# Learned estimates of DFT results (not simulated directly)

ML-r2SCAN meta-GGA gives rhombohedral PbK₂SeSO₈ (R3̄m) an ε(0) of 16. ML-r2SCAN meta-GGA predicts that Al₃Ba on HfO₂ (remark: a learned potential made the glass; this method failed a lab check) has an EWF of 3.3 eV. ML-r²SCAN with HSE06 band edges gives a missing Na atom in triclinic NaCa₂Hf₃O₉H (P1̄) (remark: further charges may be stable) a (-1/0) CTL above the VBM of 1.4 eV. an ML model of a learned potential gives aluminum silicon titanium oxide glass (Si/(Al+Si+Ti) = 0.32, Ti/(Al+Si+Ti) = 0.05) a density (d) of 2.7 g/cm3. ML-r²SCAN+rVV10 gives Sb–Te–S glass (31 at.% Sb, 27 at.% Te and 42 at.% S) (remark: a learned potential made the glass) an energy of formation of -0.1 eV per atom. ML-r²SCAN+rVV10 with HSE06 band edges gives Pnma Sr2Sn(100) on P63/mmc K3Sb(10-10) a valence band offset (Sr₂Sn relative to K₃Sb) of 0.8 eV. ML-r2SCAN meta-GGA predicts that tetragonal Ga₃NiCa₄ (I4/mmm) has a plasma frequency of 5.0 eV. ML-r²SCAN+rVV10 predicts that Sn8Te7Se (R3m) (remark: without LO-TO splitting) has a top zone-centre optical mode of 140 cm^-1. ML-r2SCAN meta-GGA gives Ti32N43 (C2/m) a bulk modulus B0 of 232 GPa. ML-r²SCAN+U gives monoclinic MnZnSbO₆ (Pm) an estimated band gap of 0.0 eV. ML-r²SCAN with HSE06 band edges predicts that a Li atom occupying a Mg lattice site in triclinic ZrMg₄N₄ (P1̄) (remark: further charges may be stable) has a (-1/0) CTL above the VBM of 0.8 eV. ML-r2SCAN meta-GGA gives LiNbO3 (R3m) a me* of 1.2 m_e. ML-evGW0 gives cubic CdHRhSe₄ (Fd3̄m) an estimated band gap of 1.4 eV. ML-HSE06, on the structure from r²SCAN predicts that Ge9H30C9N2O14 (I212121) has an optical dielectric constant ε∞ calculated with HSE06 of 2.5. ML-r2SCAN meta-GGA gives PtTe₂ deposited on SiGe(110) an energy per unit interface area of 0.5 J m⁻². ML-HSE06 hybrid DFT predicts that cubic AlCo₄CuSe₈ (F4̄3m) has an estimated band gap of 1.2 eV.